P-4m2 AlGaAs2(112) [zincblende (110)] on Pmmn Cu3Ge(100) / ML-r²SCAN+rVV10 (remark: this method failed a lab check) / ideal work of separation 1.45 J/m²